ML estimates for real and hypothetical materials:

ML-r2SCAN+rVV10 run on tetragonal Bi3InPt4Sr2(1 1 2) in P-4m2 finished: workfunction = 3.9 eV
ML-r2SCAN+rVV10 with HSE06 band edges run on SrF2 (110) on top of MgAl2C2 (10-11) finished: valence band lineup (SrF2 measured from MgAl2C2) = -6.5 eV
ML-r2SCAN on a learned potential's paths run on monoclinic CdCu2SiTeSe3 in Cm, Cu_i migration, ion charge: 1, path: the easiest finished: E_mig = 0.2 eV
ML-r2SCAN+rVV10 run on orthorhombic Al2ZnGeN4 in Amm2 finished: bulk modulus B = 202 GPa
ML-r2SCAN with HSE06 band edges run on orthorhombic Ba2Sb2O7 in Imma, O_i center (remark: further charges may be stable) finished: (+1/0) donor level above the valence band = 0.9 eV
ML-DFT-r2SCAN run on amorphous Zr81K19 (remark: a learned potential made the glass) finished: formation energy E_f = 0.2 eV/atom
ML-r2SCAN+rVV10 with HSE06 band edges run on Ir(111) on LiYF4(112) (scheelite structure) finished: n-type barrier height = 4.9 eV
ML-DFT-r2SCAN run on monoclinic ZnBiF5 in C2/c finished: r2SCAN high-frequency relative permittivity = 2.7
ML-DFT-HSE06 run on tetragonal SnSrNa2(0 0 1) in P4/nbm, from the bulk band edges finished: E_vac − E_VBM = 2.4 eV
ML-DFT-r2SCAN run on Mn7Nb3Fe4Mo in C2/m finished: free-carrier plasma frequency = 2.1 eV
ML-DFT-r2SCAN run on Sb dissolved in Ta at 550 K finished: GB segregation free energy = -0.7 eV
ML-r2SCAN+rVV10 run on monoclinic Ac2CeCs2S6 in C2/m finished: electron effective mass = 43 m0
ML-r2SCAN with HSE06 band edges run on cubic Zn4SeS3 in P-43m, Al_Zn center (remark: further charges may be stable) finished: (+1/0) donor level above the valence band = 3.0 eV
ML-r2SCAN+rVV10 run on MgAu (100) deposited on WP2 (010) (remark: this method failed a lab check) finished: work of separation = 1.8 J/m²
ML-r2SCAN+rVV10 run on CsZnInAs2 in C2/m, temperature: 300 finished: isotopically pure average lattice thermal conductivity at room temperature (r2SCAN, BTE) = 1.6 W m-1 K-1
ML-DFT-r2SCAN run on PrSbS in Pnma finished: bulk modulus B = 70 GPa
ML-r2SCAN+U run on CdCrF6 in R-3, at 300 K finished: monoisotopic lattice thermal conductivity = 1.9 W m-1 K-1
ML-r2SCAN+rVV10 with HSE06 band edges run on SrBr2 (001) contacted by MoSi2 (101) (remark: this method failed a lab check) finished: n-type barrier height = 2.6 eV
ML-DFT-HSE06 run on La16C7PS8 in P-1 finished: estimated energy gap = 0.0 eV
ML-r2SCAN+rVV10 run on Pb(001) on IrSi(010) (MnP structure) (remark: this method failed a lab check) finished: work of separation = 1.8 J/m²
ML-DFT-r2SCAN run on crystalline Ru3Ta in contact with HfO2, with 4.5 interfacial O atoms per nm² (remark: a learned potential made the glass; this method failed a lab check) finished: EWF = 4.5 eV
ML-DFT-r2SCAN run on triclinic Bi2Pt3Pd2 in P-1 finished: free-carrier plasma frequency = 3.9 eV
ML-DFT-r2SCAN run on tetragonal MgBaGe in P4/nmm finished: shear modulus of elasticity = 25 GPa
ML-r2SCAN+rVV10 run on amorphous silicon boron lead oxide (Si0.56B0.33Pb0.11O1.725) (remark: a learned potential made the glass) finished: elastic modulus (E) = 43 GPa
ML-r2SCAN+rVV10 with HSE06 band edges run on LiCl (100) on top of polar orthorhombic ZrO2 (110) finished: valence band lineup (LiCl measured from ZrO2) = -0.3 eV
ML-DFT-r2SCAN run on Zr3Y in contact with SiO2 (remark: a learned potential made the glass) finished: work of adhesion Wad for rigid separation = 3.1 J/m²
ML-DFT-r2SCAN run on cubic Ga4Pd4Ba3 in I-43m, v_Pd^{0} center, in the palladium-rich limit finished: formation energy = 1.8 eV
ML-DFT-r2SCAN run on monoclinic AuBiPb2CaS5 in Cm finished: r2SCAN high-frequency relative permittivity = 10
ML-DFT-r2SCAN run on monoclinic In3Ga2Ba in C2/m finished: free-carrier plasma frequency = 3.9 eV
ML-r2SCAN+rVV10 run on triclinic C22H28Br2N4Ni in P-1 finished: estimated energy gap = 2.2 eV
ML-r2SCAN with HSE06 band edges run on CsTaB2O6 in Pmn21, W on Ta's site (remark: further charges may be stable) finished: (0/−1) acceptor level above the valence band = 4.3 eV
ML-DFT-r2SCAN run on Cu2SiON2 in I-4m2 finished: r2SCAN high-frequency relative permittivity = 7.0